Rough figures, taken from calculations and perturbed at random.

System: boron-site silicon in c-BN; functional: approximate PBE0; metastable (0/−) thermodynamic transition level above the valence band edge: about 5.84 eV.
For a system consisting of oxygen-site carbon in monoclinic ZrO2 (remark: the host may rearrange around C_O(+4)), the approximate HSE06 hybrid DFT metastable (5+/4+) thermodynamic transition level above the valence band edge is about 2.39 eV.
Using approximate r2SCAN meta-GGA, we find that the metastable (−/2−) thermodynamic transition level above the valence band edge for Sc on Hf's site next to Y on Hf's site in HfZrO4 (Pc, an ordered alloy) is 0.65 eV.
Within the approximate r2SCAN meta-GGA approximation, the metastable (+/0) thermodynamic transition level above the valence band edge for silicon-site arsenic in α-quartz SiO2 takes the value 3.42 eV.
The approximate r2SCAN meta-GGA data give the metastable (+/0) thermodynamic transition level above the valence band edge for the fluorine-gallium pair (F_O–Ga_Al) in α-Al2O3 as 6.50 eV.
In approximate r2SCAN meta-GGA, the metastable (0/−) thermodynamic transition level above the valence band edge associated with the indium-vacancy pair (In_Ga–v_As) in GaAs is about 0.94 eV.
If you need the metastable (3+/2+) thermodynamic transition level above the valence band edge for a missing phosphorus atom in GaP (remark: v_P can rearrange into a lower defect), approximate HSE06 hybrid DFT gives 0.5 eV.
Approximate r2SCAN meta-GGA predicts the metastable (2−/3−) thermodynamic transition level above the valence band edge for the calcium-lanthanum pair (Ca_Hf–La_Hf) in m-HfO2 to be 1.04 eV.
For P on Si's site next to interstitial H in zinc-blende SiGe (F-43m, an ordered alloy) (remark: P_Si–H_i(+2) can rearrange into a lower defect), the approximate HSE06 hybrid DFT metastable (2+/+) thermodynamic transition level above the valence band edge is about -0.03 eV.
Q: What is the approximate r2SCAN meta-GGA metastable (+/0) thermodynamic transition level above the valence band edge for Si on Ga's site next to a vacancy of In in InGaZnO4 (P2/m, an ordered alloy) (remark: Si_Ga–v_In(+1) can rearrange into a lower defect; the host may rearrange around Si_Ga–v_In(+1); Si_Ga–v_In(0) can rearrange into a lower defect; Si_Ga–v_In can rearrange into a lower defect)? A: -0.3 eV.
What does approximate r2SCAN meta-GGA give for the metastable (−/2−) thermodynamic transition level above the valence band edge of Mg on Zr's site next to Ti on Zr's site in monoclinic ZrO2 (P21/c)? 0.5 eV.
Within approximate r2SCAN meta-GGA, the metastable (3−/4−) thermodynamic transition level above the valence band edge for Mg on Hf's site next to Sr on Hf's site in monoclinic HfO2 (P21/c) (remark: Mg_Hf–Sr_Hf(-4) may not be converged) comes to 1.3 eV.
